hexagonal CaAlSi (space group P-6m2, hexagonal), (11-22) slab by ML-DFT-PBEsol → work function 3.8 eV
Sc7MnIn7O23 (space group P4mm) by ML-PBE0 (remark: without LO-TO splitting) → highest zone-center phonon 718 cm-1
monoclinic Se8O15 (space group C2, monoclinic) by ML-DFT-r2SCAN (remark: without LO-TO splitting) → highest zone-center phonon 942 cm-1
BaTi0.25Zr0.75O3–PbSnO3 heterointerface, coherently strained to (001)-oriented PbTiO3 by an ML model of a dielectric-dependent hybrid + SOC (remark: this method failed a lab check) → electron barrier from the first layer into the second -0.5 eV
monolayer HfS2 on Mg(10-10) by ML-r²SCAN+rVV10 with HSE06 band edges (remark: this method failed a lab check) → electron barrier 0.2 eV
hexagonal BiCrO4F (space group P6_3mc, hexagonal) by ML-DFT-r2SCAN → hole mass 2.2 m_e
La5AlSi2O13 (space group P21/m) by ML-DFT-r2SCAN → mean lattice thermal conductivity with one isotope of each element at 300 K by the Boltzmann equation in r2SCAN 1.9 W/(m K)
rhombohedral KYCo4P4 (space group R3m, rhombohedral), (01-12) slab by ML-DFT-r2SCAN → work function 3.6 eV
monolayer ZrS2 on As(0001) by ML-r²SCAN+rVV10 → unrelaxed work of separation 0.3 J/m²
Pd host with Au solute at T = 850 K by ML-DFT-r2SCAN → free energy of segregation to grain boundaries -0.1 eV
RbNbSi3O9 (space group P-6c2) by ML-DFT-r2SCAN → hole mass 2.8 m_e
NbSe2(0001) on top of VN(100) by ML-r²SCAN+rVV10 (remark: this method failed a lab check) → work of separation 1.0 J/m²